These calculated values have been blurred a little, so none is exact.

According to approximate r²SCAN, the segregation energy E_seg from the In0.5Ga0.5As interior for interfacial Sc occupying Ga or In lattice sites in the In0.5Ga0.5As/InP(001) heterostructure (incorporated dose: 1.43x10^14 at/cm2) equals about -0.2 eV.
The p-type barrier height for the CoGe2(110)/CuGaSe2(101) interface (remark: this method failed a lab check: a barrier's change between two metals on one substrate), according to approximate r2SCAN+rVV10 with HSE06 band edges, is about 0.3 eV.
For a system consisting of Sc_Al–Si_Al in AlN, the approximate r²SCAN binding energy Eb for (Sc_Al-Si_Al)⁺¹ from Sc_Al⁰ + Si_Al⁺¹ (positive = bound) is about 0.47 eV.
The value we adopt for the approximate r²SCAN ε(+3/+2) − Ev of Fe_Ga–Ga_i in GaN (remark: Fe_Ga–Ga_i(+3) has rearranged away from the named sites; Fe_Ga–Ga_i(+2) has rearranged away from the named sites) is 0.57 eV.
As for 1L-PtTe2/1L-MoSeTe (remark: this method failed a lab check: barrier for holes), the VBO (MoSeTe − PtTe2) with approximate r2SCAN+rVV10 with HSE06 band edges comes out at about -0.5 eV.
As for 1L-WSTe/1L-PdS2 (remark: this method failed a lab check: barrier for holes), the VBO (PdS2 − WSTe) with approximate r2SCAN+rVV10 with HSE06 band edges comes out at about -1.61 eV.
We report the approximate r2SCAN+rVV10 work of separation per unit area for BaMoO4(101) on InTaO4(010) as 0.6 J/m2.
Approximate r²SCAN ε(+1/0) − Ev for C_Si–Te_Si in Si: 0.7 eV.
For a system consisting of InAs0.5625Sb0.4375/AlSb on InP0.5Sb0.5(001) (remark: a layer has next to no gap), the approximate HSE06 + SOC CBO (AlSb − InAs0.5625Sb0.4375) is about 1.4 eV.
The binding energy Eb for (Mg_Si-Si_N)⁻¹ from Mg_Si⁻² + Si_N⁺¹ (positive = bound) that approximate HSE assigns to Mg_Si–Si_N in beta-Si3N4 is 0.4 eV.
